Note: every value here is a machine-learned estimate of the named method's result; none was calculated or measured. Some random noise has been added.

Result for the Ru(0001)/α-cristobalite-type SiO₂(101) interface with Al at 6.1 atoms per nm² (remark: not checked against measurements), ML-estimated r²SCAN level, relaxed adhesion energy (work per area to split the interface, minimized over which surface keeps the impurity): 0.0 J/m^2.
If you need the relaxed film-substrate work of separation for RuAl(110) on LaScO₃(001) with 1.3e15 S atoms per square centimetre trapped beneath the film (remark: not checked against measurements), ML-estimated r²SCAN gives 0.3 J/m^2.
The relaxed work of separation (cost per unit area of detaching the film, with the impurity on the more favourable face) that ML-estimated r2SCAN+rVV10 assigns to Tl(0001) bonded to Ti-terminated Ti₂AlN(0001) with C at a coverage of 0.89 ML in between (remark: this method has passed no lab check, and failed one on pairs that react) is 1.3 J/m^2.
ML-estimated r²SCAN | RuAl(110) on ReB₂(11-20) with 6.7e14 Cl atoms per square centimetre trapped beneath the film (remark: not checked against measurements) | work of adhesion (energy per area to part the interface into relaxed surfaces, leaving the impurity where the energy is lower) | about 0.5 J/m^2
When Ir(111) in contact with KCl(001) across an interface containing 9.3 C atoms per square nanometre (remark: this method failed a lab check: a work of adhesion's change between two substrates) is treated with ML-estimated r2SCAN+rVV10, the relaxed adhesion energy (work per area to split the interface, minimized over which surface keeps the impurity) is 0.4 J/m^2.
The relaxed separation work (lower of the values for leaving the impurity on the film or on the substrate) that ML-estimated r2SCAN+rVV10 assigns to a layer of Bi(0001) on a substrate of Mo-terminated SrMoO₃(001) with Si at a coverage of 1.17 ML sandwiched between them (remark: this method has passed no lab check, and failed one on pairs that react) is about 0.9 J/m^2.
If you need the relaxed separation work (lower of the values for leaving the impurity on the film or on the substrate) for a film of Sb(0001) on S-terminated Ti₂SC(0001) with B at an areal density of 2.8 nm^-2 at the interface (remark: this method has passed no lab check, and failed one on pairs that react), ML-estimated r2SCAN+rVV10 gives 0.38 J/m^2.
The ML-estimated r2SCAN+rVV10 prediction for the work of separation after relaxation of Ru(0001) in contact with Nb₂O₅(111) across an interface containing 9.9 atoms/nm² of S (remark: this method failed a lab check: a work of adhesion's change between two substrates) is 0.3 J/m^2.
At the ML-estimated r2SCAN+rVV10 level, the work of separation (relaxed, with the impurity staying on whichever surface gives the lower energy) for an overlayer of W(110) on TiC(110) with 1.3e15 atoms/cm² of B at the buried interface (remark: this method has passed no lab check, and failed one on pairs that react) is about 4.03 J/m^2.
The predicted relaxed separation work (lower of the values for leaving the impurity on the film or on the substrate) for NbC(110) covered first with P at 0.75 monolayer coverage and then with W(110) (remark: this method has passed no lab check, and failed one on pairs that react), using ML-estimated r2SCAN+rVV10, is 2.4 J/m^2.
Evaluating the work of separation for Rh(111) on SrHfO₃(001) with an amount of B equivalent to 0.67 ML between them (remark: this method failed a lab check: a work of adhesion's change between two substrates) with ML-estimated r2SCAN+rVV10 gives 2.9 J/m^2.
Within the ML-estimated r2SCAN+rVV10 approximation, the relaxed adhesion energy (work per area to split the interface, minimized over which surface keeps the impurity) for the interface between Ni(111) and β-gallia-type Al₂O₃(100) containing 2.0e14 N atoms per square centimetre (remark: this method failed a lab check: a work of adhesion's change between two substrates) takes the value 0.63 J/m^2.
When Cd(0001) bonded to B-terminated AlB₂(0001) with 1.8e14 atoms/cm² of Cl in between (remark: this method has passed no lab check, and failed one on pairs that react) is treated with ML-estimated r2SCAN+rVV10, the work of separation (relaxed separated slabs minus the joined interface, per unit area, with the impurity on its preferred side) is 1.1 J/m^2.
For baddeleyite-type ZrO₂(-111) coated with Rh(111), with 6.8 atoms of Al per square nanometre at the boundary (remark: this method failed a lab check: a work of adhesion's change between two substrates), the work of separation (relaxed, with the impurity staying on whichever surface gives the lower energy) expected from ML-estimated r2SCAN+rVV10 is about 1.6 J/m^2.
For the work of separation (relaxed, with the impurity staying on whichever surface gives the lower energy) for TiN(001)/MoB(112) with a sheet density of 1.3e15 Mg atoms per cm² between film and substrate (remark: this method has passed no lab check, and failed one on pairs that react), the ML-estimated r2SCAN+rVV10 value is 1.45 J/m^2.
